Neural-network predictions for possibly hypothetical materials (not calculations).

Crystal & Symmetry & Case & Theory & Remark & Result \\
\hline
amorphous Si$_{20.4}$Al$_{14.5}$Ca$_{4.3}$O$_{48.6}$N$_{12.2}$ & - & - & ML-r2SCAN+rVV10 & a learned potential made the glass & material density 2.77 g/cm³ \\
potassium niobate–LaY$_{0.25}$Al$_{0.75}$O$_{3}$ heterointerface, coherently strained to (001)-oriented GdScO$_{3}$ & - & - & an ML model of a dielectric-dependent hybrid+SOC & this method failed a lab check & valence band offset (KNbO$_{3}$ relative to LaAl$_{0.75}$Y$_{0.25}$O$_{3}$) 0.07 eV \\
Rb$_{2}$SnBi$_{3}$Br$_{6}$Cl$_{7}$ & Cm & - & ML-r2SCAN+rVV10 & - & hole effective mass 1.20 m_0 \\
In$_{4}$BMo$_{4}$Pd$_{2}$N$_{3}$ & P$\bar{3}$m1 & - & ML-r2SCAN meta-GGA & - & predicted electronic band gap 0.00 eV \\
TlInGa2Br4 & R-3 & - & ML-r2SCAN+rVV10 & - & conduction-band effective mass 0.52 m_0 \\
Sr$_{3}$CaZn$_{4}$ & P4/mmm & - & ML-r2SCAN meta-GGA & - & predicted electronic band gap 0.00 eV \\
KYMg$_{2}$S$_{4}$ & P$\bar{3}$m1 & neutral vacant S site, S-rich & ML-r2SCAN meta-GGA & - & defect formation enthalpy ΔH$_{f}$ 4.94 eV \\
NbP & Cmcm & - & ML-r2SCAN meta-GGA & - & E$_{form}$ -1.01 eV per atom \\
Ag & P6$_{3}$/mmc & (0001) facet & ML-r2SCAN meta-GGA & - & surface energy σ 0.92 J m⁻² \\
Ti$_{3}$Cu$_{4}$/AlGaN$_{2}$ (10$\bar{1}$0) interface & - & - & ML-r2SCAN with HSE06 band edges & this method failed a lab check & E$_{c}$ − E$_{F}$ at the interface 1.34 eV \\
Sr-terminated strontium hafnate (010) (orthorhombic perovskite structure) with a copper (001) overlayer & - & - & ML-r2SCAN+rVV10 with HSE06 band edges & - & E$_{c}$ − E$_{F}$ at the interface 2.42 eV \\
Nd$_{2}$Sc$_{2}$Ge$_{2}$C & I4/mmm & - & ML-r2SCAN meta-GGA & - & E$_{form}$ -0.95 eV per atom \\
Ti$_{2}$GeC$_{3}$ & R3m & - & ML-r2SCAN meta-GGA & - & bulk modulus B$_{0}$ 226 GPa \\
Ag$_{2}$W$_{2}$O$_{7}$ & P$\bar{1}$ & Cl replacing O & ML-r2SCAN with HSE06 band edges & further charges may be stable & acceptor level (0/-) above E$_{v}$ 2.76 eV \\
magnesium titanate (0001) (ilmenite structure) with a CuZn (110) overlayer & - & - & ML-r2SCAN+rVV10 & this method failed a lab check & ideal work of separation 0.80 J m⁻² \\
amorphous Si$_{17.3}$La$_{15.4}$Mg$_{4.9}$O$_{62.5}$ & - & - & ML-r2SCAN meta-GGA & a learned potential made the glass & static k value 13.3 \\
K$_{2}$ThCl$_{4}$F$_{2}$ & I222 & - & ML-r2SCAN meta-GGA & - & conduction-band effective mass 11.9 m_0 \\
PdGa$_{2}$Se$_{4}$ & C2/m & - & ML-r2SCAN and r2SCAN+rVV10 & - & ε(0) 12.3 \\
β-Ga$_{0.75}$Al$_{1.25}$O$_{3}$–β-In$_{0.25}$Al$_{0.75}$GaO$_{3}$ heterointerface, coherently strained to (010)-oriented β-Al$_{0.5}$Ga$_{1.5}$O$_{3}$ & - & - & an ML model of a dielectric-dependent hybrid+SOC & this method failed a lab check & valence band offset (β-Al$_{1.25}$Ga$_{0.75}$O$_{3}$ relative to β-Al$_{0.75}$In$_{0.25}$GaO$_{3}$) -0.10 eV \\
NiP$_{4}$O$_{11}$ & P2$_{1}$/c & at 300 K & ML-r2SCAN+U & - & lattice thermal conductivity without isotope scattering 1.90 W/m·K \\
ZnAl$_{2}$O$_{4}$ & Fd$\bar{3}$m & Er replacing Zn, in the growth that favours it most & ML-r2SCAN with HSE06 band edges & further charges may be stable & E$_{form}$ (E$_{F}$ at midgap) 1.07 eV \\
RaAg$_{2}$MgV$_{2}$O$_{8}$ & P$\bar{3}$ & vacant Mg site & ML-r2SCAN with HSE06 band edges & further charges may be stable & donor level (+/0) above E$_{v}$ 0.80 eV \\
BaPbHfGeO$_{6}$ & P$\bar{1}$ & - & ML-r2SCAN, averaged at 300 K, over all directions & - & average hole effective mass 1.71 m_0 \\
Sr$_{3}$WN$_{4}$ & Pmn2$_{1}$ & native N interstitial & ML-HSE06 hybrid DFT & further charges may be stable & acceptor level (0/-) above E$_{v}$ 1.88 eV \\